# A fitted model's guesses

| Compound | Space group | System | Functional | Remark | Result |
|---|---|---|---|---|---|
| hexagonal TaAg3 | #191 | (11-20) surface | ML-r2SCAN | - | surface energy 1.4 J m⁻² |
| tetragonal MnPd(110)/fcc Au(111) | - | - | ML-r2SCAN+rVV10 | this method failed a lab check | work per unit area to separate the interface into two free surfaces 2.8 J m⁻² |
| Zr2NiSiAs | P-3 | - | ML-r2SCAN | - | shear modulus G 83 GPa |
| LaPd3/AlGaN2(000-1) contact | - | - | ML-r2SCAN with HSE06 band edges | this method failed a lab check | Schottky barrier Φ_n 2.7 eV |
| monoclinic Gd2Co2AgTe3AsS4 | #14 | - | ML-r2SCAN | - | B_0 63 GPa |
| In | I4/mmm | dilute Zr solute | ML-r2SCAN | - | enthalpy of dissolution of the solute from its elemental form -0.5 eV |
| PrRhIn | P-62m | - | ML-r2SCAN | - | B_0 96 GPa |
| orthorhombic SnO2 (stannic oxide) | #60 | aluminum substitutional on tin, optimal growth conditions for forming the defect | ML-r2SCAN with HSE06 band edges | further charges may be stable | midgap formation energy 2.0 eV |
| Hf2Au/CdSe(0001) contact | - | - | ML-r2SCAN | - | interfacial energy per unit area (γ_int) -0.1 J m⁻² |
| Tm6NiSb5TeS | P4/mmm | (102) surface | ML-r2SCAN+rVV10 | - | work function 3.9 eV |
| tetragonal Ag2AuB2Si3P6 | #121 | temperature: 300 | ML-r2SCAN | - | isotropic average of the lattice thermal conductivity tensor at 300 K without isotopic disorder (phonon Boltzmann equation, r2SCAN meta-GGA) 1.1 W/m-K |
| triclinic Ca2AgCuF8 | #2 | - | ML-r2SCAN | - | formation enthalpy -2.9 eV per atom |
| CaCu2V2O8 | P-1 | - | ML-r2SCANh | - | ε_s 11 |
| amorphous Al29.8Si11.6O40.5N18.2 | - | - | ML-r2SCAN+rVV10 | a learned potential made the glass | material density 3.0 g/cm3 |
| β-Al0.75In0.25GaO3/β-Al0.75Ga1.25O3 on β-Al0.5In0.5GaO3(001) | - | - | an ML model of a dielectric-dependent hybrid + spin-orbit coupling | this method failed a lab check | conduction band offset of β-Al0.75Ga1.25O3 with respect to β-Al0.75In0.25GaO3 0.1 eV |
| Na(110) on LiGaO2(100) (β-NaFeO2 structure) | - | - | ML-r2SCAN+rVV10 | this method failed a lab check | reversible work per unit area to separate the interface into two free surfaces 1.3 J m⁻² |
| FrNa2Sc3O6 | R3m | - | ML-HSE06 | - | estimated VBM–CBM gap 4.7 eV |
| Ga2S3 | R-3m | - | ML-r2SCAN+rVV10 | - | estimated VBM–CBM gap 0.3 eV |
| interface of β-In0.5Ga1.5O3 with β-Al0.5Ga1.5O3 (substrate: β-Al1.25In0.5Ga0.25O3(010)) | - | - | an ML model of a dielectric-dependent hybrid + spin-orbit coupling | this method failed a lab check | conduction band offset of β-Al0.5Ga1.5O3 with respect to β-In0.5Ga1.5O3 0.9 eV |
| La3Al2Sn4 | C2/m | - | ML-r2SCAN | - | Drude plasma frequency 2.9 eV |
| FeRh2Pd | I-4m2 | - | ML-r2SCAN | - | Drude plasma frequency 4.3 eV |
| amorphous Nb-Ti-O (cation ratio Nb:Ti = 55:45) | - | - | ML-r2SCAN+rVV10 | a learned potential made the glass | material density 4.2 g/cm3 |
| orthorhombic BaMgBeTe3 | #63 | beryllium-on-magnesium antisite, optimal growth conditions for forming the defect | ML-r2SCAN+rVV10 with HSE06 band edges | further charges may be stable | midgap formation energy 0.6 eV |
| rhombohedral Y2TiAl3 | #166 | Y–Al antisite pair, charge: 0 | ML-r2SCAN | - | ΔE for site exchange of a nearby atom pair 2.4 eV |
| monoclinic TlNi3O6 | #12 | - | ML-r2SCAN+U+rVV10 | - | shear modulus G 48 GPa |
| trigonal TlNaTeF6 | #149 | - | ML-r2SCAN | - | hole effective mass 2.1 m_e |
| trigonal Ac3CoRu2O9 | #164 | - | ML-HSE06 | - | estimated VBM–CBM gap 1.1 eV |
| rhombohedral MgZrAs2Se6 | #146 | - | ML-HSE06 | - | estimated VBM–CBM gap 1.6 eV |
| CaSi/diamond(100) contact | - | - | ML-r2SCAN with HSE06 band edges | this method failed a lab check | Schottky barrier Φ_n 4.2 eV |
| PrP | P63mc | - | ML-HSE06 | - | high-frequency dielectric constant ε_∞ 9 |
| monoclinic AgBi2Se3I | #11 | bismuth-on-silver antisite | ML-r2SCAN+rVV10 with HSE06 band edges | further charges may be stable | (+/0) level relative to the valence band maximum 1.2 eV |
| monoclinic InSO4·H2O | #15 | (111) surface | ML-r2SCAN+rVV10 | - | surface energy 0.7 J m⁻² |